Estimates, from a fitted model

# ML-estimated formation enthalpy [eV/atom]; ML-estimated heat conductivity [W/(m K)]; ML-estimated atomic volume [Å³]
Ho3SnB: -0.64, 2.4, 23
Mg₂PdCl₆: -1.68, 2.6, 22
Mo2P: -0.45, 16, 14.1
Sm3Tm2As5: -1.62, 2.9, 25
Ga₂SiO₅: -2.61, 6.5, 11.0
Hf₅N₃: -1.59, 20, 14.3
Na₂ZnAsHO₅: -1.76, 2.0, 12.7
NdLa2: -0.05, 10, 36
Rh₃Sb: -0.33, 18, 15.1
Ga₅Co₂: -0.27, 8, 14.6
Tb₂Te₃: -1.60, 1.1, 31
BiGaBr₄O: -1.14, 0.53, 29
Ba₂BN₂F: -1.95, 1.8, 19.2
Ta₂Te: -0.26, 7.0, 21
Ca₄Mn₉O₁₇: -2.43, 3.6, 10.7
Nb₂AuB₂: -0.60, 34, 12.4
Fe2Se3: -0.35, 3.0, 18.2
In₇Ru₃: -0.16, 4.1, 20
Lu₂Zr: -0.09, 13, 27
Mn₅P₃: -0.57, 5.7, 12.7
GdPd₂: -0.86, 17, 18.4
SmSbO4 (space group I41/amd): -2.63, 6.7, 14.0
KNa6FeAl2F16: -3.26, 2.0, 12.8
NaOH4: -0.62, 2.2, 10.0
B₃N₈: -0.06, 15, 11.9
Ba₃N₂: -0.67, 1.1, 28
Ag₀.₉₇Sb₀.₀₃: -0.01, 180, 17.3
N₂Sr₃: -0.70, 2.4, 23
CuI₂: -0.23, 1.5, 32
YbSb₃O₉: -2.07, 6.6, 12.3
Yb4PrTa2Pt5: -0.91, 9, 21